We used a machine-learned model to estimate what the named method would give for every value below; these are not calculations or measurements. Some random noise has been added.

Method: surrogate r2SCAN+rVV10; property: relaxed separation energy per unit area; structure: the TiN (001)/rock salt-type TaN (110) boundary decorated with an amount of zirconium equivalent to 0.54 ML (remark: this method has passed no lab check, and failed one on pairs that react); value: about 2.1 J/m².
With exchange and correlation described by surrogate r²SCAN, the work of separation for the Pt (001)/LiTaO3 (10-10) junction incorporating an amount of sulfur equivalent to 1.12 ML (remark: not checked against measurements) is 0.05 J/m².
For the relaxed separation energy per unit area of an overlayer of Pd (001) on tetragonal zirconia-type ZrO2 (101) with a sheet density of 7.7e14 carbon atoms per cm² at the buried interface (remark: this method failed a lab check: a work of adhesion's change between two substrates), surrogate r2SCAN+rVV10 yields about 1.0 J/m².
Our surrogate r²SCAN estimate of the relaxed work of separation for the Sn (100)/PdCoO2 (01-12) interface with 0.33 ML of sulfur (remark: not checked against measurements) is 1.0 J/m².
For O-ended PtCoO2 (0001) covered first with 7.3 chlorine atoms per square nanometre and then with Au (001) (remark: not checked against measurements), the impurity-modified work of separation expected from surrogate r²SCAN is 0.1 J/m².
